Estimated by a model fitted to DFT

formula; functional; remark; ideal work of separation (W_sep) [J/m^2]
antifluorite Ir2P (110) grown on tetragonal NiF2 (100); ML-predicted r2SCAN+rVV10; this method failed a lab check: work of separation; 0.6